| formula | symmetry | functional | elastic constant (C13) [GPa] |
|---|---|---|---|
| Au3 Ir1 Si4 Y2 | P-4m2 | ML-DFT-r2SCAN | 121 |
| Zn3Ga3N5 | P-1 | ML-DFT-r2SCAN | 92 |